Approximate values from a learned model for known or invented materials (not first-principles results):

ML-r2SCAN meta-GGA gives BBe3N3 (P63/m, #176) a formation energy from the elements of -1.09 eV atom⁻¹.
ML-r2SCAN+rVV10 gives a neutral S monovacancy (VS) in In3S4 (P3m1, #156) (S-rich growth conditions) an E_f of 1.53 eV.
ML-r2SCAN meta-GGA predicts that the CsN5Zr4 (0001) surface (R-3m, #166) has a workfunction of 2.26 eV.
ML-r2SCAN meta-GGA predicts that ordered Hf0.5Zr0.5Ru (Fm-3m, #225) has an estimated energy gap of 0.00 eV.
ML-r2SCAN+rVV10 predicts that monolayer zirconium nitride chloride supported on vanadium ditelluride has an unrelaxed W_sep of 0.24 J m-2.
ML-HSE06 hybrid DFT gives a N dopant on a S site (NS) in PtS2 (P-3m1, #164) (remark: further charges may be stable) a trap level E_t − E_v (0/+) of 0.01 eV.
ML-r2SCAN meta-GGA gives a neutral O vacancy in RbGe3TaO9 (P-6c2) (O-rich) an E_f of 3.42 eV.
ML-r2SCAN meta-GGA predicts that LaPd2Tl (Pnma, #62) has a plasma energy ħω_p of 2.75 eV.